# Estimates from a network trained on simulations for possibly hypothetical materials (not first-principles results)

[ML-r²SCAN+rVV10] SnS (P4/ncc, #130), (001)-oriented surface: E_vac − E_VBM = 4.63 eV
[ML-DFT (r2SCAN)] Cd₂InPS₂ (Imm2, #44), (010)-oriented surface: E_vac − E_VBM = 5.78 eV
[ML-r²SCAN+rVV10] CdV2O6 (Pbcn), (010) surface: E_vac − E_VBM = 8.26 eV
[ML-DFT (r2SCAN)] NaPrGe (Pnma, #62), (101)-oriented surface (remark: 4f levels left out): E_vac − E_VBM = 2.76 eV
[ML-DFT (r2SCAN)] CaGaTiN3 (Cc), (010) surface: E_vac − E_VBM = 4.22 eV
[ML-DFT (r2SCAN)] Na₂Cr₂SiSe₆ (C2/m, #12), (201̄)-oriented surface: E_vac − E_VBM = 4.78 eV
[ML-r²SCAN+rVV10] In₃O₃N (R3̄m, #166), (101̄4)-oriented surface: E_vac − E_VBM = 5.55 eV
[ML-DFT (r2SCAN)] Ca₂TeMoO₆ (I4/m, #87), (100)-oriented surface: E_vac − E_VBM = 4.41 eV
[ML-DFT (r2SCAN)] La₃TlO₆ (Ia3̄, #206), (111)-oriented surface: E_vac − E_VBM = 5.25 eV
[ML-DFT (r2SCAN)] C₄H₁₂CuN₁₀O₂ (P1̄, #2), (110)-oriented surface: E_vac − E_VBM = 5.94 eV
[ML-r²SCAN+rVV10] K₃La₂YS₆ (C2/m, #12), (100)-oriented surface: E_vac − E_VBM = 4.83 eV
[ML-r²SCAN+rVV10] Ca₂BeSb₂ (I4̄2d, #122), (100)-oriented surface: E_vac − E_VBM = 3.94 eV
[ML-r²SCAN+rVV10] Ga₄GeSb₂Te (I4̄2m, #121), (102)-oriented surface: E_vac − E_VBM = 4.82 eV
[ML-r²SCAN+rVV10] Cr₂MgSnO₆ (R3̄, #148), (0001)-oriented surface: E_vac − E_VBM = 4.75 eV
[ML-DFT (r2SCAN)] BeSi₂O₅ (P2/c, #13), (001)-oriented surface: E_vac − E_VBM = 7.83 eV
[ML-r²SCAN+rVV10] ordered SnSe₀.₇₅S₀.₂₅ (I2₁2₁2₁, #24), (102)-oriented surface: E_vac − E_VBM = 4.65 eV
[ML-DFT (r2SCAN)] La₂GaTe₂AuSe₂ (Pnnm, #58), (010)-oriented surface: E_vac − E_VBM = 5.30 eV
[ML-DFT (r2SCAN)] Li₃BaHoO₄ (C2/m, #12), (111̄)-oriented surface (remark: 4f levels left out): E_vac − E_VBM = 3.81 eV
[ML-DFT (r2SCAN)] Ba₄SiGeN₄F₄ (P1̄, #2), (001)-oriented surface: E_vac − E_VBM = 2.87 eV
[ML-DFT (r2SCAN)] HfTiO4 (Pbcn), (001) surface: E_vac − E_VBM = 7.76 eV
[ML-r²SCAN+rVV10] ZnBe3Se4 (R3m), (0001) surface: E_vac − E_VBM = 5.69 eV
[ML-r²SCAN+rVV10] BaGeSe₂ (Pnma, #62), (212)-oriented surface: E_vac − E_VBM = 4.31 eV
[ML-DFT (r2SCAN)] In₂TeS₄ (Pmma, #51), (011)-oriented surface: E_vac − E_VBM = 5.79 eV
[ML-DFT (r2SCAN)] Ba2AcIrO6 (C2/m), (131) surface: E_vac − E_VBM = 3.79 eV